Machine-learning estimates, not calculations

[ML-estimated HSE06] ferroelectric orthorhombic HfO2, N_O-N_O pair: binding energy (positive if they attract) (Fermi level at mid-gap) = -0.22 eV
[estimated HSE06] rhombohedral LaAlO3, S_O substitutional defect immediately neighbouring one Y atom in place of a host La atom (remark: shallow levels aren't counted): +4/+2 thermodynamic level (from VBM) = 1.12 eV
[estimated HSE06] fluorite CaF2, Se_F + V_F complex in the 0 charge state: activation energy for migration = 2.14 eV
[estimated HSE06] bixbyite In2O3, substitutional chlorine on the oxygen sublattice next to gallium at an indium site: binding energy (positive if they attract) (Cl_O(+1) + Ga_In(0) → Cl_O–Ga_In(+1)) = 0.41 eV
[estimated HSE06] α-Al2O3, Na atom occupying an Al site paired with an O vacancy: binding energy (attraction positive) for Na_Al(-2) + v_O(0) → Na_Al–v_O(-2) = 0.61 eV
[ML-estimated HSE06] zinc-blende GaSb, Ga-on-Sb substitution paired with the La_Ga substitutional defect at nearest-neighbour distance: neutral-state association energy = 0.56 eV
[ML-estimated HSE06] wurtzite AlN, S on the N site beside As in place of one N atom: complex binding energy, As_N(+1) + S_N(+1) → As_N–S_N(+2) = -0.29 eV
[ML-estimated HSE06] InGaZnO4 (P2/m), complex of Be on the In site and Ge at a Ga site, an ordered alloy: binding energy (Fermi level at mid-gap) = 0.37 eV
[ML-predicted HSE06] beta-Si3N4 (P63/m), Mn_i interstitial beside boron on the silicon site (remark: shallow levels aren't counted): energy of the -1/-2 transition above the valence band top = 5.6 eV
[ML-predicted r2SCAN] Mo, Na(Mo) diffusing via V(Mo), bcc: activation energy for migration = 1.58 eV
[ML-predicted HSE06] MgO (Fm-3m), Ca-on-Mg substitution and Ga substituting for Mg on neighbouring sites: binding energy at E_F = the valence band's top = -0.03 eV
[ML-estimated HSE06] β-Ga2O3, substitutional Nb on the Ga site in the first coordination shell of one Ga atom in an interstitial position (remark: shallow levels aren't counted): transition level for +3/+1 relative to the VBM = 3.6 eV
[ML-HSE06] wurtzite GaN, Fe_Ga-K_Ga complex: neutral-state association energy = 0.43 eV
[ML-predicted HSE06] diamond cubic Si, antimony replacing a silicon atom paired with a Li_i interstitial: charge-conserving binding energy for Sb_Si(+1) + Li_i(+1) + 2 e⁻ → Sb_Si–Li_i(0) = -0.1 eV
[ML-predicted HSE06] zinc-blende GaAs, manganese at a gallium site next to a lithium atom at an interstitial site: binding energy in the neutral charge state = 1.46 eV
[ML-predicted HSE06] h-BN, In_B-Mg_B complex (remark: shallow levels aren't counted): thermodynamic +1/0 level above the valence band = 1.39 eV